{"formula": "amorphous Al56La23Y11Hf10 oxide", "xc": "ML-r²SCAN+rVV10", "remark": "a learned potential made the glass", "Young's modulus [GPa]": 114}
{"formula": "BaTaF7", "sg": "Pa-3", "case": "native fluorine interstitial (F_i)", "xc": "ML-r²SCAN with HSE06 band edges", "remark": "further charges may be stable", "transition level above valence band (0/-1) [eV]": 2.68}
{"formula": "CuSnO3(011) slab", "sg": "P21/m", "xc": "ML-r²SCAN+rVV10", "surface energy [J/m2]": 1.09}
{"formula": "amorphous Sc0.8Pr0.2O1.5 on SiGe", "xc": "ML-r²SCAN with hybrid band edges", "remark": "a learned potential made the glass; this method failed a lab check; 4f levels left out", "electron barrier [eV]": 2.12}
{"formula": "Zn3(PO4)2", "sg": "C2/c", "xc": "ML-HSE06, on the structure from r²SCAN+U", "electronic permittivity": 2.59}
{"formula": "BiAuO2", "sg": "C2/m", "xc": "ML-r²SCAN", "hole mass [m_e]": 1.15}
{"formula": "HfRe2Al", "sg": "Fm-3m", "xc": "ML-r²SCAN", "formation energy [eV/atom]": -0.09}
{"formula": "La(111) on MgTiO3(0001) (ilmenite structure)", "xc": "ML-r²SCAN+rVV10 with HSE06 band edges", "electron barrier [eV]": 0.55}
{"formula": "Tb5Zn4Tl", "sg": "P4/mmm", "case": "neutral thallium vacancy defect (VTl), Tl-rich", "xc": "ML-r²SCAN", "formation energy [eV]": 1.63}
{"formula": "Sr6ScAl(BO3)6", "sg": "R-3", "xc": "ML-HSE06", "electronic permittivity": 2.95}
{"formula": "Ag3Ge5P6", "sg": "I-43m", "xc": "ML-r²SCAN", "mean lattice thermal conductivity with one isotope of each element at 300 K by the Boltzmann equation in r2SCAN [W/(m K)]": 0.72}
{"formula": "Pnma Cr3C2(001) on P42/mnm GeO2(100)", "xc": "ML-r²SCAN+rVV10 with HSE06 band edges", "remark": "this method failed a lab check", "electron barrier [eV]": 0.07}
{"formula": "BiScSe3", "sg": "R3c", "case": "Se migration by the interstitial mechanism, path: the easiest", "xc": "ML-HSE06 on a learned potential's paths", "migration barrier [eV]": 0.31}
{"formula": "Pnnm CaBr2(110)/F-43m InP(100) heterojunction, lattice match 4", "xc": "ML-r²SCAN+rVV10 with HSE06 band edges", "valence offset (film less substrate) [eV]": -2.15}
{"formula": "Ba2Mg3O5", "sg": "C2/m", "xc": "ML-r²SCAN", "remark": "without LO-TO splitting", "highest zone-center phonon frequency [cm-1]": 616}
{"formula": "amorphous Pd77Al18La5 oxide", "xc": "ML-r²SCAN", "remark": "a learned potential made the glass", "predicted gap with tail states [eV]": 2.20}